Estimated by a model fitted to DFT

{"formula": "Pb(001) on a β-silicon nitride-structured Si3N4(0001) substrate", "xc": "estimated r2SCAN+rVV10", "remark": "this method failed its lab check", "interface separation energy [J/m^2]": 0.73}
{"formula": "HfS2(0001) (P-3m1) on a CaHCl(001) (P4/nmm) substrate", "xc": "estimated r2SCAN+rVV10", "work of separation per unit area [J/m^2]": 0.23}
{"formula": "TaSb2(10-1) (C2/m) on a Co(110) (Fm-3m) substrate", "xc": "estimated r2SCAN+rVV10", "work of separation per unit area [J/m^2]": 2.66}
{"formula": "Cu2CdSiTe4(110) (I-42m) on a KDyS2(10-14) (R-3m) substrate", "xc": "estimated r2SCAN+rVV10", "work of separation per unit area [J/m^2]": 0.47}
{"formula": "Pm-3m CoAl(100) on P-3m1 Co2AlSi2(01-11)", "xc": "estimated r2SCAN+rVV10", "work of separation per unit area [J/m^2]": 5.91}
{"formula": "P63/mmc NbSe2(0001) on P-3m1 SrMg2N2(10-11)", "xc": "estimated r2SCAN+rVV10", "remark": "this method failed a lab check: work of separation", "work of separation per unit area [J/m^2]": 0.83}
{"formula": "Au(001) on Ta2Si(101) (CuAl2 structure)", "xc": "estimated r2SCAN+rVV10", "remark": "this method has passed no lab check, and failed one on pairs that react", "interface separation energy [J/m^2]": 3.27}
{"formula": "ScPt3(110) (Pm-3m) on a Cu3NbSe4(110) (P-43m) substrate", "xc": "estimated r2SCAN+rVV10", "remark": "this method failed a lab check: work of separation", "work of separation per unit area [J/m^2]": 2.21}